Predictions of a model fitted to DFT:

We ran ML-r2SCAN meta-GGA on orthorhombic FePt3 (Pmmn, No. 59) (remark: without LO-TO splitting) and found that its ω_max(Γ) is 218 cm⁻¹.